| Formula | Symmetry | Theory | Frequency of the highest phonon mode [1/cm] |
|---|---|---|---|
| ordered NaSr<sub>0.5</sub>Ca<sub>0.5</sub>Cl<sub>3</sub> | R3 | ML-r2SCAN+rVV10 | 291 |
| DyYEr2S6 | P-1 | ML-r²SCAN | 355 |
| Ti(SnO<sub>3</sub>)<sub>2</sub> | P2<sub>1</sub>/c | ML-r2SCAN+U | 801 |
| LiBiSe2 | I-42d | ML-r2SCAN+rVV10 | 356 |